| Crystal | Space group | Method | Result |
|---|---|---|---|
| Cu₄OF₆(001) | P4₂/nmc | ML-BEEF-vdW, on RPBE's structures | adsorption energy of S by BEEF-vdW 0.8 eV |
| Ra2MgBr6 | I4/mmm | ML-r2SCAN | hole mass 1.7 m_e |